According to ML-r2SCAN+rVV10 with HSE06 band edges, P21/c NdCuS2(001) grown on Fm-3m SrSe(100) (remark: 4f levels left out) has a hole barrier from NdCuS2 into SrSe of 0.2 eV.

At the ML-r2SCAN+rVV10 with HSE06 band edges level, R3m MoS2(0001) grown on C2/c Nb2S5(100) shows a hole barrier from MoS2 into Nb2S5 of 0.2 eV.

At the ML-r2SCAN+rVV10 with HSE06 band edges level, Fd-3m C(110) grown on P4/mmm K2PtCl4(001) shows a hole barrier from C into K2PtCl4 of -1.4 eV.

At the ML-r2SCAN+rVV10 with HSE06 band edges level, I4/mcm TlInSe2(211) on P42/nmc HfO2(101) shows a hole barrier from TlInSe2 into HfO2 of 3.1 eV.

At the ML-r2SCAN+rVV10 with HSE06 band edges level, P-3m1 Sm2O2S(01-11) grown on P63/mmc AgAlO2(10-10) (remark: 4f levels left out) shows a hole barrier from Sm2O2S into AgAlO2 of 0.5 eV.

At the ML-r2SCAN+rVV10 with HSE06 band edges level, F-43m InSb(100) grown on F-43m CdS(100) shows a hole barrier from InSb into CdS of 1.7 eV.

At the ML-r2SCAN+rVV10 with HSE06 band edges level, Fm-3m CaTe(100) grown on Cmcm GaI(010) shows a hole barrier from CaTe into GaI of 0.0 eV.

At the ML-r2SCAN+rVV10 with HSE06 band edges level, P42/mnm SnO2(110) on Fm-3m Cs2SnCl6(111) shows a hole barrier from SnO2 into Cs2SnCl6 of -0.4 eV.

According to ML-r2SCAN+rVV10 with HSE06 band edges, P42/mnm Bi2MgO6(110) grown on Fm-3m Mg2Ge(110) has a hole barrier from Bi2MgO6 into Mg2Ge of -1.9 eV.

According to ML-r2SCAN+rVV10 with HSE06 band edges, F-43m BN(100) grown on I-42d CaGeN2(110), fit 2 has a hole barrier from BN into CaGeN2 of 0.4 eV.

At the ML-r2SCAN+rVV10 with HSE06 band edges level, Fm-3m KBr(110) on Imma Zn2SnO4(001) [spinel (100)] shows a hole barrier from KBr into Zn2SnO4 of -0.5 eV.

According to ML-r2SCAN+rVV10 with HSE06 band edges, I-42d AgInSe2(110) grown on Immm RbO(011) has a hole barrier from AgInSe2 into RbO of -0.5 eV.